Estimates, from a fitted model

# ML-estimated band gap energy [electronvolts]; ML-estimated total thermal conductivity [W/mK]; ML-estimated zero-frequency dielectric constant; ML-estimated volume per atom [Å^3]; ML-estimated bulk modulus B [GPa]
NaInO0.47Te1.53 (space group R-3m) | 1.59, 0.76, 16.4, 28, 27.2
Cr0.06W0.94S2 | 1.97, 70, 11.4, 17.8, 56
WLu3O6Cl3 | 3.65, 1.83, 15.3, 14.5, 111
Ce0.6Sm0.4O1.75 | 3.28, 4.80, 23.7, 14.2, 163
Ta2Te4P | 0.27, 1.54, 30.0, 25, 51
Ta3NaSe2O12 | 4.11, 1.92, 25.6, 14.2, 67
Sr2Ir0.7Ru0.3O4 | 0.34, 1.85, 14.6, 13.7, 149
Mg0.95Ca0.05GeN2 | 4.07, 17.1, 9.6, 12.0, 154
Er0.9Gd0.1BiW2O9 | 3.35, 1.45, 25.0, 13.7, 103
NaSbSO6 | 4.22, 4.04, 7.5, 12.8, 48.2
Ba3P3IO10 | 5.81, 1.67, 8.3, 17.3, 56
Na0.05Cs2.95CdH5 | 3.89, 1.04, 9.5, 25, 10.4
Ba3GdIn0.9Ga0.1S6 (space group R-3c) | 2.93, 0.82, 15.8, 26, 52
TiTl3As3Ru3O17 | 1.94, 1.56, 18.1, 14.7, 60
CuGa0.23In0.77Se2 | 1.12, 3.30, 11.7, 24, 58
CrP0.94As0.06S4 | 1.39, 4.07, 9.2, 21, 28.2
SrGeN2 | 3.36, 6.8, 14.9, 14.7, 115
V2PrK3Se11 | 1.28, 0.67, 11.1, 28, 20.8
Al0.3Sc0.7GeTe3 (space group R-3) | 0.76, 0.98, 16.4, 30, 33.2
KRe0.9Os0.1O4 | 2.34, 1.76, 5.8, 16.9, 23.1
B5.82Si0.18P | 3.23, 56, 7.8, 9.0, 182
Ga1.97Sn0.03O3 | 4.96, 10.8, 11.4, 10.5, 184
HNb3Se2O12 | 3.46, 1.77, 26.9, 13.4, 59
Al0.03In0.97P | 1.44, 23.5, 12.4, 25, 70
Cu2CdSn0.2Ge0.8S4 | 1.86, 2.02, 10.1, 20, 75
CuCdInSe2.76O0.24 | 1.46, 1.33, 11.9, 25, 57
Nb0.2V0.8Fe1.392Te3 | 0.14, 1.58, 21.9, 23, 36.4
In1.8As0.2TeSe4 | 1.56, 0.65, 19.5, 29, 22.0
Y2Zn0.03Cd0.97S4 | 2.51, 2.97, 12.2, 25, 73
Fe3Se2NO11 | 2.52, 2.61, 12.1, 13.1, 60
CsCa0.97Yb0.03Cl1.5Br1.5 | 6.71, 0.80, 7.9, 34, 21.2
SrAg2SiTe4 | 1.13, 0.52, 14.2, 30, 33.9